CsKAgSb (P-3m1) was studied in ML-r2SCAN+rVV10, where its effective mass of conduction electrons within the a–b plane equals 0.3 m_0.